Within ML-r2SCAN+rVV10 with HSE06 band edges, a fluorine substitutional on sulfur (FS) in Al₄P₆S₁₈ (C2) (under the most favorable growth conditions for the defect) (remark: further charges may be stable) is found to have a ΔHf (EF = E_VBM + Eg/2) of 1.4 eV. amorphous Si86La14 oxide was studied in an ML model of a learned potential, where its ρ equals 2.7 g/cm³.